Estimates for ideal, clean interfaces

hcp Lu(10-11)/hexagonal TaSi2(0001) interface by estimated r2SCAN+rVV10 -> interface separation energy 3.3 J m⁻²
tetragonal TiSb2(101)/cubic ScAuSn(110) interface by estimated r2SCAN+rVV10 (remark: this method failed a lab check: work of separation) -> interface separation energy 1.9 J m⁻²
trigonal PtSe2(0001)/orthorhombic Cu3Sn(021) interface by estimated r2SCAN+rVV10 -> interface separation energy 0.8 J m⁻²
Pnnm Pd2B(101) on Pm-3m SmRh(110) by estimated r2SCAN+rVV10 -> interface separation energy 2.9 J m⁻²